ML-r2SCAN gives monoclinic Sr2Li(VO4)2 (C2/m) an average phonon frequency of 360 cm^-1.

ML-r2SCAN predicts that hexagonal Ba3MnRe2O9 (barium manganese rhenium oxide) (P63/mmc) has an ε_2^inter(3 eV) of 1.4.

ML-DD-r2SCANH with spin-orbit coupling gives Zn5Te4Se (P3m1) a lowest direct band-to-band transition energy minus band gap in DD-r2SCANH of 0.00 eV.

ML-r2SCAN gives tetragonal ScIr2Si2 (scandium iridium silicide) (I4/mmm) an ε_2^inter(3 eV) of 12.

ML-HSE06 predicts that tetragonal Na2GaF5 (sodium gallium fluoride) (P4/mmm) has a predicted smallest direct gap of 7.9 eV.

ML-r2SCAN+rVV10 gives LaIn2Au2Se3 (P-43m) a Young's modulus of 39 GPa.

ML-r2SCAN gives cubic Co2HfAg intermetallic (Fm-3m) a phonon free energy F_ph(200 K) of 5 meV/atom.

ML-r2SCAN gives KNbTe3 (Pnma) a theoretical density of 5.3 g/cc.

ML-r2SCAN shifted to the HSE06 gap gives monoclinic Sr3USc2As6 (strontium uranium scandium arsenide) (C2/m) a double refraction for 589 nm light of 0.7.

ML-r2SCAN+rVV10 gives rhombohedral BiSn2Te4 (bismuth tin telluride) (R-3m) a minimum principal-axis bare plasma energy ħω_p,min of 2.7 eV.

ML-r2SCAN predicts that tetragonal CaPt4Au5 intermetallic (P4/mmm) has a theoretical density of 17 g/cc.

ML-r2SCAN gives tetragonal YPt2Si2 (yttrium platinum silicide) (I4/mmm) a colour parameter L* of 75.

ML-r2SCAN gives orthorhombic Y3Mg2Pd3Hf intermetallic (Amm2) an optical dielectric constant (real part, 633 nm) of -5.

ML-r2SCAN predicts that La2Mg4FeW (Amm2) has an elastic modulus c66 of 43 GPa.

ML-r2SCAN+U predicts that trigonal NaCuRhF6 (sodium copper rhodium fluoride) (P312) has a saturation magnetization of 0.13 T.

ML-HSE06 predicts that tetragonal GaBiOS2 (P4/nmm) has a predicted E_gap with SO coupling of 0.8 eV.

ML-r2SCAN predicts that a neutral N vacancy in Ag2MgHf2N4 (P3m1) has a change in total supercell magnetisation on introducing a vacancy of 0.00 μ_B.

ML-r2SCAN gives orthorhombic PbBiO2N (Cmcm) an ω_LO,max of 997 cm^-1.

ML-r2SCAN gives hexagonal ScPd2 intermetallic (P6222) a B of 139 GPa.

ML-r2SCAN predicts that tetragonal actinium oxybromide (P4/nmm) (temp. 300 K) has a Wigner coherence term as a percentage of total κ_L of 2.

ML-r2SCAN+rVV10 gives Fm-3m SrTe(100) on R-3m KNdTe2(0001), fit 3 an interfacial dipole energy of 0.5 eV.

ML-HSE06 predicts that orthorhombic Ni2Si3 (nickel silicide) (Pbcn) has a predicted E_gap with SO coupling of 0.0 eV.

ML-r2SCAN gives In2Ga3N5 (P63mc) a total magnetic moment per atom of 0.00 Bohr magnetons per atom.

ML-r2SCAN gives cubic TiHfWRh intermetallic (F-43m) a solar absorptance α_s (opaque) of 39 %.